Surrogate-model predictions

estimated r2SCAN+rVV10 run on cubic YB₁₂(100)/bcc Nb(110) interface finished: work of separation = 4.8 J/m^2
estimated r2SCAN+rVV10 run on P63/mmc Ru2B3(10-11) on F-43m CdSe(100) (remark: this method failed a lab check: work of separation) finished: work of separation = 1.51 J/m^2